These calculated values have been blurred a little, so none is exact.

The interfacial segregation energy (Si bulk reference) that approximate DFT-r2SCAN assigns to the Si0.5Ge0.5/Si(110) interface containing Br interstitials (0.6×10¹⁴ cm⁻²) (remark: another sort of site lies lower; the alloy is an ordered stand-in) is -0.26 eV.
The table lists the approximate DFT-r2SCAN diffusion activation energy Q for diffusion of the Ti_{Cu}-V_{Cu} complex in fcc copper (Fm-3m) as about 2.0 eV.
Approximate r²SCAN (Ansatz, unrelaxed) predicts the bulk-to-site segregation energy for S in a void of the film (site 3, with 3 Ti, 1 Ge and 3 Si as neighbours) at a contact of amorphous Ti0.50(Si,Ge)0.50 on Si0.5Ge0.5, sample 10 to be about 2.32 eV.
Based on approximate r²SCAN+rVV10 with HSE06 band edges, the n-type SBH for Fm-3m NiSi2 (110) on a P4/nmm WO3 (001) substrate (remark: this method failed a lab check: a barrier's change between two metals on one substrate) is estimated at -0.88 eV.
Going by approximate r²SCAN+rVV10 with HSE06 band edges, the barrier height for holes going from the bottom layer to the top layer for a bilayer with MoSTe on top of GaS (remark: this method failed a lab check: barrier for holes) should be about -2.36 eV.
Approximate DFT-r2SCAN | P in hcp Co at 800 K | E_seg at the most stable site | -0.38 eV
For the Si0.5Ge0.5/Ge(001) interface containing Li interstitials (1.55×10¹⁴ cm⁻²) (remark: the alloy is an ordered stand-in), we find the approximate DFT-r2SCAN segregation energy from bulk Si0.5Ge0.5 to be about 0.1 eV.
Going by approximate DFT-HSE06, the pair binding energy (positive if bound) for neutral pair from neutral constituents for a complex of a boron atom occupying a carbon lattice site and the carbon self-interstitial in 4H-carborundum (P63mc) should be about 2.78 eV.
For β-Al0.25Ga1.75O3/β-Ga2O3 on β-Ga2O3(−201) (remark: this method failed a lab check: barrier for holes), the approximate dielectric-dependent hybrid + spin-orbit coupling barrier height for holes going from the first layer to the second layer is -0.10 eV.
The entry for Ag_{i} migration in zinc-blende cadmium(II) telluride (F-43m, +1 charge state) records the approximate DFT-HSE06 three-dimensional migration energy as 0.66 eV.
Estimated segregation free energy at grain boundaries (ΔF_seg) for Be solute in Ir at 900 K (approximate DFT-r2SCAN): about -0.68 eV.
If approximate DFT-r2SCAN is used for the Si/Si0.75Ge0.25(001) heterojunction with O incorporated interstitially at the interface (1.66×10¹⁴ cm⁻²) (remark: the alloy is an ordered stand-in; a nearly equal site gives another shift), the resulting E(interstitial in Si0.75Ge0.25 bulk) − E(main interface site) is about -0.04 eV.
We report the approximate DFT-r2SCAN upper-bound migration barrier for 2D percolation within the (0 1 0) plane for Ta_{i} migration in monoclinic zirconium(IV) oxide (P21/c, +5 charge state) (remark: The lowest form's or the saddle's largest moves, in the smaller cell and then in HSE06, add up to over 0.8 Å, so HSE06's value is less sure) as about 2.5 eV.
At the approximate DFT-HSE06 level, the (3−/4−) thermodynamic transition level below the conduction band edge for a complex of a magnesium atom occupying a hafnium lattice site and a titanium atom occupying a hafnium lattice site in hafnium(IV) oxide (Pca21) (remark: Mg_Hf–Ti_Hf(-4) may not be converged) is 0.87 eV.
